amorphous Al0.54Si0.46O1.39N0.226 / ML-r²SCAN (remark: a learned potential made the glass) / ΔE_form: -2.71 eV/atom
R-3 CrCl3(0001) on Fm-3m LiF(100) / ML-r2SCAN+rVV10 with HSE06 band edges / valence band offset Ev(CrCl3) − Ev(LiF): 1.17 eV
In1 Ir6 Mg1 (space group Pmmm) / ML-r²SCAN / formation energy per atom: -0.07 eV/atom
As1 O2 S2 Sb1 (space group P2/m) / ML-r2SCAN+rVV10 / electron effective mass m*: 0.60 m_e
Ga1 Ni1 S3 V3 (space group P3m1) / ML-r²SCAN / shear modulus μ: 57 GPa
Sr4RhTaO8 (space group Cmmm) / ML-r²SCAN / static k value: 18.1
KSc5Se8 (space group C2/m) / ML-r2SCAN+rVV10 / electron effective mass m*: 0.91 m_e
F1 I1 Pb1 S1 Sr1 (space group P4/nmm) / ML-r²SCAN / effective mass of a hole (m*h): 0.58 m_e
BaGe3SbP (space group P-6), (12-30) surface / ML-r2SCAN+rVV10 / work function φ: 3.89 eV
Au1 Cs1 Cu6 Er2 Se7 (space group P-1) / ML-r²SCAN / electron effective mass m*: 0.34 m_e
amorphous SiO2/HfO2 with an oxide layer of 50% Nb and 50% P / ML-r²SCAN (remark: a learned potential made the glass; this method failed a lab check; the HfO2 is largely crystalline) / gate threshold voltage shift: -0.383 V
Re (rhenium) (space group P6_3/mmc), silver dissolved at low concentration / ML-r²SCAN / ΔH_sol (elemental solute reference): 1.84 eV